{"formula": "RbCrF4", "sg": "C2/c", "xc": "ML-r2SCAN+U and HSE06", "high-frequency dielectric constant ε∞": 2.22}
{"formula": "SiNb₂F₆", "sg": "C2/c", "xc": "ML-r2SCAN meta-GGA", "high-frequency dielectric constant ε∞": 3.74}
{"formula": "AgHgSBr", "sg": "Pmma", "xc": "ML-r2SCAN and r2SCAN+rVV10", "high-frequency dielectric constant ε∞": 5.46}
{"formula": "Na₄SbPS₆", "sg": "Cm", "xc": "ML-r2SCAN and r2SCAN+rVV10", "high-frequency dielectric constant ε∞": 4.76}
{"formula": "BaLa2TiO6", "sg": "Pc", "xc": "ML-HSE06, on the structure from r2SCAN+rVV10", "high-frequency dielectric constant (HSE06)": 4.41}
{"formula": "Ag₃NbTe₂Se₂", "sg": "Cmm2", "xc": "ML-HSE06 hybrid DFT", "high-frequency dielectric constant ε∞": 5.94}
{"formula": "Li₂O₂", "sg": "P-6m2", "xc": "ML-r2SCAN meta-GGA", "high-frequency dielectric constant ε∞": 2.80}
{"formula": "ZnBeO₂", "sg": "Pmn2₁", "xc": "ML-HSE06 hybrid DFT", "high-frequency dielectric constant ε∞": 3.40}